## scandium rhodium oxide (ScRhO3) (P2_1/c, monoclinic), hafnium replacing scandium (Hf_{Sc})
ML-r2SCAN, against HSE06's band edges results
defect's deepest level, from the nearer band edge: 0.68 eV

## strontium palladium phosphide (SrPdP) (P-6m2, hexagonal)
ML-r2SCAN results
mean interband ε2 from 800 to 2500 nm: 6.8

## barium bismuth selenide (BaBi2Se4) (Imm2, orthorhombic)
ML-r2SCAN+rVV10 results
zero point energy: 18.2 meV/atom

## strontium yttrium bismuth telluride (Sr2Y4Bi2Te11) (P31m, trigonal)
ML-r2SCAN+rVV10 results
highest phonon frequency: 192 cm-1